Estimates, from a fitted model

Columns: ML-estimated linear thermal expansion coefficient [10⁻⁶/K]; ML-estimated room-temperature thermal conductivity [W/(m K)]; ML-estimated enthalpy of formation [eV/atom]; ML-estimated temperature of fusion [K]; ML-estimated Debye temperature Θ_D [kelvin]
Ca4GdLa3O10: 11 1.41 -3.6 2200 421
Cd2EuH6: 21 2.41 -0.18 660 257
Sm<sub>3</sub>CsF<sub>10</sub>: 19 1.70 -4.2 1300 296